Ba2Ga2Se5 (Pbca) by ML-DFT-r2SCAN → mh 2.1 m₀
RbAuO4 (C2/c) by ML-r2SCAN+rVV10 → mh 6 m₀